Compound; Symmetry; Case; Theory; Remark; Result
RbH; Fm-3m; (100) surface, from the bulk band edges; ML-hybrid DFT (HSE06); -; ionization energy 4.17 eV
Co(0001)/ML PtS₂; -; -; ML-r2SCAN+rVV10 with HSE06 band edges; this method failed a lab check; Schottky barrier height for electrons 1.18 eV